Estimated by a model fitted to DFT

{"formula": "C", "sg": "Fd-3m", "case": "Bi on C's site next to P on C's site", "xc": "ML-estimated DFT-HSE06", "binding energy E_b (> 0 is attractive) for (Bi_C-P_C)²⁺ formed from Bi_C⁺ + P_C⁺ [eV]": -2.95}
{"formula": "ZnTe", "sg": "F-43m", "case": "Y on Zn's site next to interstitial F", "xc": "ML-estimated DFT-HSE06", "binding energy E_b (> 0 is attractive) for neutral defects [eV]": 2.77}